Q: What does ML-HSE06 give for Ti5Gd4Pr6O25 (Pnma, orthorhombic)?
A: The static dielectric constant is 36.4.

Q: What does ML-r²SCAN give for oxygen in aluminum at 500 K?
A: The grain boundary segregation free energy is -0.34 eV.

Task: estimate the ML-r²SCAN result for a-SiO2/a-HfO2 (Nb oxide layer) (remark: a learned potential made the glass; this method failed a lab check; the HfO2 is largely crystalline).
Answer: change in threshold voltage -0.238 V

Q: What does ML-r²SCAN give for BP (001) with a TaPt3 overlayer?
A: The interface energy E_int is 1.43 J m-2.

Task: estimate the ML-r²SCAN result for TiCuAl (Pnma).
Answer: plasma frequency ωp 2.65 eV

Q: What does ML-r²SCAN+rVV10 give for bilayer CuCN2H3 (remark: this method failed a lab check)?
A: The energy per unit area required to separate the layers is 0.352 J m-2.

Task: estimate the ML-r²SCAN result for Ni25Fe2Ga3Ti10 (Cm, monoclinic).
Answer: modulus of rigidity 83 GPa

Q: What does ML-r²SCAN+rVV10 give for a-Sr24Ge41S35 (at.%) (remark: a learned potential made the glass)?
A: The elastic modulus (E) is 42.0 GPa.

Q: What does ML-r²SCAN with HSE06 band edges give for IrSi on Ge(001) (remark: this method failed a lab check)?
A: The n-type Schottky barrier is 0.63 eV.

Q: What does ML-r²SCAN+rVV10 with HSE06 band edges give for R-3m PdCoO2(01-12) on I-43d Bi4Si3O12(110) (remark: this method failed a lab check)?
A: The n-type Schottky barrier is 2.34 eV.

Task: estimate the ML model of a dielectric-dependent hybrid with spin–orbit coupling result for the β-AlIn0.25Ga0.75O3/β-Al0.25In0.5Ga1.25O3 interface, coherently strained to (−201)-oriented β-Al0.75Ga1.25O3 (remark: this method failed a lab check).
Answer: conduction band discontinuity ΔEc (positive if higher in the second layer) -0.72 eV

Q: What does ML-r²SCAN with HSE06 band edges give for an Y-on-Zn antisite (YZn) in ZnY2Te4 (Pnma, orthorhombic) (growth conditions giving the lowest defect formation energy) (remark: further charges may be stable)?
A: The formation energy with the Fermi level at midgap is 1.00 eV.

Q: What does ML-r²SCAN give for a (20-1)-oriented Fe2VAl4Ti2O14 surface (Cm, monoclinic)?
A: The valence band maximum below the vacuum level is 4.12 eV.

Task: estimate the ML-HSE06 result for FeCr3V4O16 (P4/mmm, tetragonal).
Answer: estimated energy band gap 1.69 eV

Q: What does ML-r²SCAN+rVV10 with HSE06 band edges give for rhombohedral PtTe (0001) deposited on cubic CdS (110) (remark: this method failed a lab check)?
A: The n-type Schottky barrier is 0.57 eV.

Task: estimate the ML-r²SCAN+rVV10 result for a stack of two SnI2 monolayers (remark: this method failed a lab check).
Answer: energy per unit area required to separate the layers 0.186 J m-2

Task: estimate the ML-DD-RSH-CAM result for Li on Ca's site in Ca5Sn2N6 (Pbam) (remark: further charges may be stable).
Answer: charge-state transition level (1-/0) referenced to the VBM 0.54 eV

Q: What does ML-r²SCAN give for the (101) surface of ErRh3As2 (Imma)?
A: The surface energy per unit area is 1.33 J m-2.

Q: What does ML-r²SCAN with hybrid band edges give for amorphous Zr0.6Ga0.4O1.8 on monolayer MoTe2 (remark: a learned potential made the glass; this method failed a lab check)?
A: The electron injection barrier is 1.13 eV.

Task: estimate the ML-r²SCAN+rVV10 result for Sc2GaTe (Cmcm).
Answer: modulus of rigidity 45.4 GPa

Q: What does ML-r²SCAN with hybrid band edges give for a Ge0.9Hf0.1S1.22N0.52/4H-SiC gate stack (remark: a learned potential made the glass; this method failed a lab check)?
A: The electron injection barrier is 0.47 eV.

Task: estimate the ML-r²SCAN+rVV10 result for Mg2NbBF12 (Imma).
Answer: estimated energy band gap 5.07 eV

Task: estimate the ML-PBEsol result for YMg5Si (P4/nmm).
Answer: B0 47.7 GPa

Q: What does ML-r²SCAN+rVV10 with HSE06 band edges give for a film of Re (0001) on HfO2 (−111) (baddeleyite structure)?
A: The n-type Schottky barrier is 2.03 eV.

Task: estimate the ML-r²SCAN and r²SCAN+rVV10 result for Tl8U3PuLi4Se16 (P2/m, monoclinic).
Answer: static dielectric constant 24.0

Q: What does ML-r²SCAN+rVV10 give for a film of TiAl (101) on B-ended TiB2 (0001) (aluminium diboride type) (remark: this method failed a lab check)?
A: The reversible work per unit area to separate the interface into two free surfaces is 5.38 J m-2.

Task: estimate the ML-r²SCAN result for amorphous Ge59Ti34Hf7 oxide (remark: a learned potential made the glass).
Answer: low-frequency dielectric constant 10.5

Q: What does ML-r²SCAN give for HfO2 with a Hf3Mo overlayer (remark: a learned potential made the glass; this method failed a lab check)?
A: The metal gate effective work function is 3.50 eV.

Task: estimate the ML-r²SCAN+rVV10 result for a-(Al2O3)0.509(Y2O3)0.246(SiO2)0.246 (remark: a learned potential made the glass).
Answer: elastic modulus (E) 119 GPa

Task: estimate the ML-r²SCAN result for a (001)-oriented MgCu2SiSe2S2 surface (C2, monoclinic) (from the bulk band edges).
Answer: valence band maximum below the vacuum level 5.11 eV

Task: estimate the ML-r²SCAN+rVV10 with HSE06 band edges result for single-layer BiOBr/Ti (0001) (remark: this method failed a lab check).
Answer: n-type Schottky barrier -0.28 eV

Task: estimate the ML-r²SCAN result for a (101)-oriented PaRb2O4 surface (I4/mmm, tetragonal).
Answer: vacuum work function 4.15 eV